Machine-learning estimates, not calculations

Calculations on a film of C15 YPt2 (100) on TiSi2 (010) [Cmcm] with estimated r2SCAN+rVV10 yield a work of separation of 3.32 J/m². Calculations on Pmmn Cu3Sn(021) on Pnma GeS(100) with estimated r2SCAN+rVV10 (remark: this method failed a lab check: work of separation) yield a work of separation of 0.77 J/m². Calculations on a film of rock-salt PaAs (100) on trigonal Ag2F (10-10) with estimated r2SCAN+rVV10 yield a work of separation of 2.5 J/m². With estimated r2SCAN+rVV10, we obtain for Pnma Ir2Si(001) on Pnma Ru2Si(001) a work of separation of 5.48 J/m². Calculations on Pm-3m TiIr3(100) on P-3m1 Sm2O2Se(01-11) with estimated r2SCAN+rVV10 (remark: this method failed a lab check: work of separation) yield a work of separation of 2.27 J/m². With estimated r2SCAN+rVV10, we obtain for a film of tetragonal Y2BiO2 (001) on cubic GaSb (100) (remark: this method failed a lab check: work of separation) a work of separation of 2.02 J/m². With estimated r2SCAN+rVV10, we obtain for a film of Heusler Co2FeSi (110) on cubic YPd3 (111) a work of separation of 3.38 J/m². With estimated r2SCAN+rVV10, we obtain for Cu3Au (111) in contact with V2C (110) (remark: this method has passed no lab check, and failed one on pairs that react) a work of separation of 3.31 J/m².